To the reader: each result here is what a machine-learned model estimates the named functional would give, not a calculation or measurement. Some random noise has been added.

System: diamond-cubic Ge (Fd-3m) containing the N interstitial attached to a monovacancy with four Zn substituted in its first shell (remark: all defects neutral); functional: ML-predicted DFT-HSE06; binding energy of the added interstitial: 3.41 eV.
Method: ML-predicted DFT-HSE06; property: pair binding energy for neutral defects (positive means attraction); structure: interstitial Li next to interstitial Ni in zinc-blende SiGe (F-43m, an ordered alloy); value: about 1.0 eV.
In the ML-predicted DFT-HSE06 description of a vacancy on the Si sublattice next to Na in an interstitial position in zinc blende Si0.5Ge0.5 (F-43m, compositionally ordered alloy), the binding energy for neutral pair from neutral constituents (isolated defects minus complex) is about 1.9 eV.
With the ML-predicted DFT-HSE06 functional, the total neutral-cluster binding energy for a vacancy decorated with two Ge and two As on adjacent substitutional sites in silicon-I works out to 4.6 eV.
Note that the ML-predicted DFT-HSE06 E_bind (isolated defects minus complex) for neutral defects for Mn in an interstitial position next to a Mn substitutional in diamond-cubic Ge is 2.49 eV.
Question: For the Sb2SnV cluster in diamond-cubic Ge (Fd$\bar{3}$m, #227), what is the overall cluster binding energy (all species neutral, positive when more stable than the fully separated parts) in ML-predicted DFT-HSE06? Answer: 3.49 eV.
